Formula & Theory & Remark & VBM of the film relative to the substrate [eV] \\
\hline
P63/m Si3N4(10-10) on Pa-3 MgTe2(100) & ML-r2SCAN+rVV10 with HSE06 band edges & - & -1.82 \\
Fm-3m Mg2Si(111) on R-3m MgCN2(01-12) & ML-r2SCAN+rVV10 with HSE06 band edges & - & 3.31 \\
Fm-3m TbN(100) on F-43m CdS(110) & ML-r2SCAN+rVV10 with HSE06 band edges & 4f levels left out & 1.15 \\
BaF₂ (111)/RbO (011) stack & ML-r2SCAN+rVV10 with HSE06 band edges & - & -5.87 \\
Bi₂Al₄O₉ (001)/KBrO₃ (112̄0) stack & ML-r2SCAN+rVV10 with HSE06 band edges & - & 1.12 \\
ZnAs (010)/MoO₃ (100) stack & ML-r2SCAN+rVV10 with HSE06 band edges & - & 2.82 \\
Cc Cu2SnS3(010) on Pnma Bi2S3(100) & ML-r2SCAN+rVV10 with HSE06 band edges & - & 1.18 \\
BaB₂Se₆ (001)/Ca₃Ti₂O₇ (100) stack & ML-r2SCAN+rVV10 with HSE06 band edges & - & -0.10 \\
tetragonal BaTiO₃ (100)/BaCu₂O₂ (101) stack & ML-r2SCAN+rVV10 with HSE06 band edges & - & -1.07 \\
NaH (100)/Cu₃VSe₄ (110) stack, coincidence cell 2 & ML-r2SCAN+rVV10 with HSE06 band edges & - & -1.00 \\
P63/mmc MoTe2(0001) on I4/mmm Rb2HgO2(001) & ML-r2SCAN+rVV10 with HSE06 band edges & - & -0.13 \\
Pm-3m BaZrO3(100) on Cmc21 BaZnF4(010), fit 2 & ML-r2SCAN+rVV10 with HSE06 band edges & - & 2.63 \\